Predictions of a model fitted to DFT for possibly hypothetical materials (not first-principles results).

formula	space group	system	functional	result
K9Zn5TlTe5	I-4	-	ML-DFT-r2SCAN	mean atomic volume 34.9 Å3/atom
MnWS₆	#187	-	ML-DFT-r2SCAN	predicted band gap with SOC 0.16 eV
Ca₃MoO₆	#205	-	ML-r2SCAN+U	T_MF 11.5 K
Ba3Y2UO9	P-3m1	-	ML-r2SCAN shifted to the HSE06 gap	direct absorption onset at α = 10 μm⁻¹ 5.14 eV
AcFeAsO	#129	-	ML-r2SCAN and PBEsol+U	ionic permittivity 10.7
La₂Co₂Ru₅Rh₁₃	#129	-	ML-DFT-r2SCAN	mean atomic volume 15.1 Å3/atom
Nb₂O₄(SnO₃)	#14	-	ML-r2SCAN+rVV10	mean atomic volume 12.1 Å3/atom
Ti4GaPbC2	P-6m2	-	ML-DFT-r2SCAN	C12 75 GPa
ScPO₄(001) surface	#88	-	ML-DFT-r2SCAN	energy of occupied surface states above the valence band maximum 0.178 eV
Ba₅Ge₁₀Pt₂Au₃	#160	-	ML-DFT-r2SCAN	reflectance at 633 nm 48.0 %
La₂PtMn₁₆	#160	-	ML-DFT-r2SCAN	interband ε_2 at 1.5 eV 27.5
LiPrGe	P63mc	-	ML-DFT-r2SCAN	interband ε_2 at 1 eV 18.4
cubic ZnS(100)/cubic SrO(100)	-	-	ML-r2SCAN+rVV10 with HSE06 band edges	conduction band offset E_c(ZnS) − E_c(SrO) -0.44 eV
TiV₂S₄	#12	-	ML-DFT-r2SCAN	ρ_calc 3.86 g/cm^3
SrGeO₂S	#63	at 300 K	ML-DFT-r2SCAN	phonon frequency below which 50% of the heat is carried 61.1 cm-1
CoCl₂·4H₂O	#14	-	ML-r2SCAN+U shifted to the HSE06 gap	RI at 589 nm 1.60